{"formula": "In0.125Ga0.875As/InAs0.25P0.75 on InP(001)", "xc": "ML-HSE06 with spin–orbit coupling", "remark": "this method failed a lab check", "conduction-band edge of the second layer above that of the first layer [eV]": 0.07}
{"formula": "Bi₂O₈PV", "sg": "R3m", "case": "bismuth vacancy (Va_Bi) diffusion, ion charge: 3, path: the easiest", "xc": "ML-r2SCAN on a learned potential's paths", "migration energy [eV]": 2.31}